## Cl$_{6}$NiV$_{2}$ [#12]
ML-r2SCAN+U+rVV10 results
valence-band density-of-states effective mass: 10.4 m₀

## K2GeCl4F2 [I4/mmm]
ML-r2SCAN meta-GGA results
valence-band density-of-states effective mass: 3.50 m₀

## Ba$_{6}$Mn$_{2}$Mo$_{2}$Na$_{2}$O$_{17}$ [#194]
ML-r2SCAN+U results
valence-band density-of-states effective mass: 6.7 m₀

## CdCl$_{6}$SnTl$_{2}$ [#148]
ML-r2SCAN+rVV10 results
valence-band density-of-states effective mass: 2.49 m₀

## Se$_{3}$TaTl [#62]
ML-r2SCAN+rVV10 results
valence-band density-of-states effective mass: 1.32 m₀

## CsNiNaF6 [C2]
ML-r2SCAN+U results
valence-band density-of-states effective mass: 18.0 m₀

## Al$_{3}$Ba$_{4}$NbO$_{22}$P$_{4}$ [#147]
ML-r2SCAN meta-GGA results
valence-band density-of-states effective mass: 9.9 m₀

## Ac$_{2}$K$_{2}$Se$_{6}$Si [#12]
ML-r2SCAN+rVV10 results
valence-band density-of-states effective mass: 3.18 m₀

## Br$_{2}$ClIn$_{2}$Tl [#139]
ML-r2SCAN+rVV10 results
valence-band density-of-states effective mass: 0.59 m₀

## C7H14Cl2N3 [Pmn21]
ML-r2SCAN+rVV10 results
valence-band density-of-states effective mass: 8.9 m₀

## AgAs$_{4}$CuOsP$_{2}$Rb$_{4}$ [#8]
ML-r2SCAN+rVV10 results
valence-band density-of-states effective mass: 2.65 m₀

## Mn2GaSbW2O12 [P-1]
ML-r2SCAN+U results
valence-band density-of-states effective mass: 9.0 m₀

## CaSe$_{2}$Te [#31]
ML-r2SCAN+rVV10 results
valence-band density-of-states effective mass: 1.07 m₀

## CdFO$_{2}$Sb [#11]
ML-r2SCAN meta-GGA results
valence-band density-of-states effective mass: 2.19 m₀

## P3H16AuC17 [P1]
ML-r2SCAN+rVV10 results
valence-band density-of-states effective mass: 6.3 m₀

## Na4Ni16P8Cl3O36F [P-1]
ML-r2SCAN meta-GGA results
valence-band density-of-states effective mass: 5.7 m₀

## CsThReN4 [P21/m, No. 11]
ML-r2SCAN meta-GGA results
valence-band density-of-states effective mass: 8.8 m₀

## GaMo$_{2}$O$_{8}$Tl [#164]
ML-r2SCAN meta-GGA results
valence-band density-of-states effective mass: 7.9 m₀

## K$_{2}$Na$_{5}$NiO$_{6}$Y [#12]
ML-r2SCAN+U+rVV10 results
valence-band density-of-states effective mass: 13.1 m₀

## BiPbO3 [P4mm]
ML-r2SCAN+U results
valence-band density-of-states effective mass: 3.80 m₀

## Na3LaSc2Te6 [C2/m]
ML-r2SCAN+rVV10 results
valence-band density-of-states effective mass: 0.99 m₀

## Ba$_{2}$CeO$_{6}$Tc [#12]
ML-r2SCAN+U results
valence-band density-of-states effective mass: 4.6 m₀

## AlH$_{8}$LiN$_{4}$ [#82]
ML-r2SCAN+rVV10 results
valence-band density-of-states effective mass: 11.0 m₀

## K$_{2}$NiO$_{6}$Pt$_{2}$ [#12]
ML-r2SCAN+U results
valence-band density-of-states effective mass: 11.3 m₀